Neural-network predictions

When C16H17SN2O4 [P-1] is calculated with ML-HSE06, the predicted bandgap is 3.14 eV.
We ran ML-r2SCAN+rVV10 on In$_{2}$Tl$_{7}$ [P$\bar{3}$m1] and found that its B$_{0}$ is 37.1 GPa.
We ran ML-r2SCAN+rVV10 with HSE06 band edges on Si(110) with an AlInP$_{2}$(100) [zincblende (110)] overlayer, coincidence cell 2 and found that its ΔE$_{v}$ (film relative to the substrate) is -0.60 eV.
We ran ML-r2SCAN on V2CoNi6 [Fmmm] and found that its plasma energy ħω_p is 3.14 eV.
We ran ML-DD-RSH-CAM with spin-orbit coupling on CaAl$_{2}$PuO$_{6}$ [Cmcm] and found that its predicted bandgap is 4.39 eV.
We ran ML-r2SCAN+rVV10 with HSE06 band edges on KF(100) with a Ba$_{2}$ZrO$_{4}$(110) overlayer and found that its ΔE$_{v}$ (film relative to the substrate) is 3.41 eV.
We ran ML-HSE06 on Ca$_{2}$TiO$_{4}$ [Pbca] (remark: without LO-TO splitting) and found that its highest Γ-point phonon frequency is 781 cm^-1.
We ran ML-r2SCAN on Ba$_{3}$NiSb$_{2}$O$_{9}$ [P$\bar{3}$m1] and found that its ΔE$_{f}$ is -2.29 eV atom⁻¹.
When amorphous Ga67Se25Zr8 oxide is calculated with ML-r2SCAN+rVV10 (remark: a learned potential made the glass), the Young's modulus E is 83 GPa.
We ran ML-r2SCAN+rVV10 on TlCoH$_{32}$C$_{36}$O$_{10}$ [Pc] and found that its electron band mass is 8.5 m₀.
When wurtzite-stannite copper zinc silicon sulfide is calculated with ML-HSE06, the ε$_{∞}$ is 5.93.
We ran ML-r2SCAN+rVV10 on CaIrCl$_{6}$ [C2/m] and found that its electron band mass is 11.9 m₀.
When GeZrO$_{4}$ (10$\bar{1}$) [P2$_{1}$] (from the bulk band edges) is calculated with ML-r2SCAN, the VBM depth below vacuum is 7.48 eV.
When amorphous SiO2/HfO2 with an oxide layer of 75% Ti and 25% Ra is calculated with ML-r2SCAN (remark: a learned potential made the glass; this method failed a lab check; the HfO2 is largely crystalline), the threshold voltage shift ΔV$_{th}$ is -0.479 V.
When CdF$_{2}$(110) (fluorite structure) covered by Mg(0001) is calculated with ML-r2SCAN+rVV10 (remark: this method failed a lab check), the work of interfacial separation per unit area is 1.82 J m-2.
When the SrZrO$_{3}$/PbHfO$_{3}$ heterojunction grown on CaZrO$_{3}$(001) is calculated with an ML model of a dielectric-dependent hybrid + SOC (remark: this method failed a lab check), the ΔE$_{c}$ (second layer relative to the first layer) is -1.44 eV.
When a K-for-Ba substitution in barium oxide [Fm$\bar{3}$m] is calculated with ML-r2SCAN with HSE06 band edges (remark: further charges may be stable), the acceptor ionization energy (0/−) is 0.33 eV.
When the (100) surface of Sn2GeSeS3 [P-1] is calculated with ML-r2SCAN+rVV10, the specific surface energy is 0.20 J m-2.
When Ti$_{2}$ReEr$_{2}$ [P4/mbm] is calculated with ML-r2SCAN, the ΔE$_{f}$ is -0.02 eV atom⁻¹.
When Lu$_{2}$CdS$_{4}$ [I$\bar{4}$2d] is calculated with ML-r2SCAN (remark: without LO-TO splitting), the highest Γ-point phonon frequency is 330 cm^-1.
We ran ML-r2SCAN on Tl3BiF6 [P21/c] and found that its m$_{h}$* is 1.46 m₀.
We ran ML-r2SCAN on Ca5BeZnGe4N10 [P3m1] and found that its total (electronic + ionic) dielectric constant is 16.1.
We ran ML-r2SCAN with hybrid band edges on the Ti$_{0.9}$Ge$_{0.1}$O$_{1.63}$N$_{0.18}$–InAlAs$_{2}$ interface (remark: a learned potential made the glass; this method failed a lab check) and found that its ΔE$_{c}$ (insulator relative to the semiconductor) is 0.38 eV.
We ran ML-r2SCAN+rVV10 on C2H5N3NaO4AsS [P-1] and found that its B$_{0}$ is 21.2 GPa.